# Values estimated by a neural network for known or invented materials (not first-principles results)

formula; symmetry; system; functional; remark; result
tetragonal Bi2O2Se(103) covered by hexagonal WB2(0001); -; -; ML-r2SCAN+rVV10 with HSE06 band edges; this method failed a lab check; E_c − E_F at the interface -0.44 eV
Cs14Hf2Si7Se19S7; Cm; -; ML-r2SCAN+rVV10; -; shear modulus of elasticity 6.6 GPa
Y2ZrSnSe6; Cm; -; ML-r2SCAN+rVV10; -; estimated band-gap energy 0.81 eV
hexagonal Ca3Y2Bi3; P63/mcm; -; ML-DFT-PBEsol; -; bulk modulus K 46.0 GPa
rhombohedral MgZr6O12; R-3; -; ML-r2SCAN+rVV10; -; shear modulus of elasticity 79 GPa
monolayer ZrS3 on a Cd(10-10) electrode; -; -; ML-r2SCAN+rVV10 with HSE06 band edges; this method failed a lab check; E_c − E_F at the interface 0.05 eV
CaMgPd2Si2; P-3m1; -; ML-DFT-r2SCAN; -; E_f -0.67 eV atom⁻¹
rhombohedral bismuth; R-3m; dilute Ga impurity; ML-r2SCAN+rVV10; -; dissolution energy from the elemental solute 0.59 eV
Ra3Bi2O6; I4/mmm; -; ML-DFT-r2SCAN; -; E_f -2.10 eV atom⁻¹
orthorhombic Ca2LaAu2; Pmmn; -; ML-DFT-r2SCAN; -; estimated band-gap energy 0.00 eV
cubic Te3S4; Fd-3m; -; ML-DFT-r2SCAN; -; intrinsic resistivity at 300 K 103 micro-ohm cm
monoclinic AgHf8; C2/m; -; ML-DFT-r2SCAN; -; plasma energy ħω_p 2.67 eV